Rough figures, taken from calculations and perturbed at random.

Method: approximate HSE06; property: association energy (neutral pair from neutral constituents, positive means attraction); structure: a nearest-neighbor O_N–Sc_Al pair in wurtzite aluminum nitride; value: 1.64 eV.
For the association energy (neutral pair from neutral constituents, positive means attraction) of a nearest-neighbor Mg_Ga–P_N pair in wurtzite gallium nitride (remark: Mg_Ga–P_N can rearrange into a lower defect), approximate HSE06 yields 0.4 eV.
If you need the association energy (neutral pair from neutral constituents, positive means attraction) for a nearest-neighbor B_Ga–V_N pair in hexagonal gallium nitride, approximate HSE06 gives 0.59 eV.
For a nearest-neighbor Sn_Ga–Ti_Ga pair in β-gallium oxide, we find the approximate HSE06 association energy (neutral pair from neutral constituents, positive means attraction) to be about -0.4 eV.
The approximate HSE06 value of the association energy (neutral pair from neutral constituents, positive means attraction) for a nearest-neighbor C_Si–Si_C pair in 4H-silicon carbide is about 1.9 eV.
We report the approximate HSE06 association energy (neutral pair from neutral constituents, positive means attraction) for a nearest-neighbor Hf_Si–O_i pair in β-silicon nitride (P6_3/m) as about 1.2 eV.
Within approximate HSE06, the association energy (neutral pair from neutral constituents, positive means attraction) for a nearest-neighbor Ca_Al–Si_Al pair in α-alumina comes to 6.97 eV.
[approximate HSE06] The association energy (neutral pair from neutral constituents, positive means attraction) for a nearest-neighbor C_N–In_Ga pair in wurtzite gallium nitride (P6_3mc) is 0.64 eV.
Evaluating the association energy (neutral pair from neutral constituents, positive means attraction) for a nearest-neighbor F_O–Y_Hf pair in zircon-type hafnium silicate with approximate HSE06 gives about 6.6 eV.
Modelling Ba on Hf's site next to Ta on Hf's site in monoclinic HfO2 (P21/c) (remark: the host may rearrange around Ba_Hf(0)) with approximate HSE06, one finds that the association energy (neutral pair from neutral constituents, positive means attraction) is 3.93 eV.
System: a nearest-neighbor S_Si–Cl_i pair in silicon-I; functional: approximate HSE06; association energy (neutral pair from neutral constituents, positive means attraction): about 1.89 eV.
The approximate HSE06 data give the association energy (neutral pair from neutral constituents, positive means attraction) for Al on B's site next to C on B's site in h-BN (P63/mmc) as 0.3 eV.
The approximate HSE06 functional places the association energy (neutral pair from neutral constituents, positive means attraction) for a nearest-neighbor O_F–V_F pair in cubic calcium fluoride at 4.42 eV.
When Ag on Zn's site next to Cl on O's site in wurtzite ZnO (P63mc) is treated with approximate HSE06, the association energy (neutral pair from neutral constituents, positive means attraction) is about 2.5 eV.
The association energy (neutral pair from neutral constituents, positive means attraction) that approximate HSE06 assigns to a nearest-neighbor B_Be–V_O pair in wurtzite beryllium oxide (remark: B_Be–v_O can rearrange into a lower defect) is about 0.89 eV.
Using approximate HSE06, we find that the association energy (neutral pair from neutral constituents, positive means attraction) for a vacancy of S next to a vacancy of S in zinc-blende ZnS (F-43m) is about 0.30 eV.
For the association energy (neutral pair from neutral constituents, positive means attraction) for a nearest-neighbor O_N–V_N pair in sinoite (disilicon dinitride oxide) (remark: v_N(0) can rearrange into a lower defect; v_N can rearrange into a lower defect), the approximate HSE06 value is 3.2 eV.
